Estimates, from a fitted model

For each compound: ML-estimated rigidity [GPa]; ML-estimated atomic volume [Å³]
Ti<sub>1.16</sub>Ni<sub>0.84</sub> 66 14.2
MoB<sub>1.8124</sub>Si<sub>0.1576</sub> 190 9.1
LiZnNi2Sb2 39 16.9
MnAlSi<sub>2</sub> 90 13.2
Ru<sub>3</sub>C 130 11.7
Ba<sub>0.03</sub>CO<sub>3</sub>Y<sub>0.97</sub> 44 12.0
Cs<sub>0.08</sub>Rb<sub>0.92</sub>CoF<sub>3</sub> (Pm-3m) 37 14.4
Zn<sub>3</sub>SiSn<sub>2</sub>P<sub>6</sub> 45 21
Ni<sub>0.8</sub>Ir<sub>0.2</sub> (Fm-3m) 90 11.6
LiPrGe 40 22
DyTa<sub>4</sub>O<sub>12</sub> 74 12.2
CoRe<sub>0.9</sub>Mo<sub>0.1</sub> 160 12.7
BaEu<sub>2</sub>TaCl<sub>13</sub> 11 27
ZrCdMo 53 19.4
Bi<sub>2</sub>SO 26 22
VMo 74 14.6
TmAl6 45 18.5
CsYF4 19 18.5
Cs3Mn3PbF13 15 17.4
PrRhGe<sub>2</sub> 40 19.7
LiFe<sub>4</sub>Ni<sub>2</sub> 55 12.0
MgFe 40 16.1
K<sub>14</sub>Ga<sub>4</sub>O<sub>13</sub> 17 18.5
Mg<sub>3</sub>SO<sub>6</sub> 53 11.3
BeGe<sub>0.7</sub>Sn<sub>0.3</sub>As<sub>2</sub> (I-42d) 50 20
Cd2Si 33 22
Ir<sub>0.01</sub>Rh<sub>0.99</sub>TiGa 55 14.9
Bi<sub>0.37</sub>Sb<sub>1.63</sub>Te<sub>3</sub> 19 32
Mg<sub>2</sub>Sn<sub>0.6</sub>Ge<sub>0.4</sub> 38 24
CaMg(GeO<sub>3</sub>)<sub>2</sub> 62 11.7
Zr3GeC2 (P63/mmc) 120 15.0
Ti<sub>2</sub>Ho<sub>3</sub> 24 26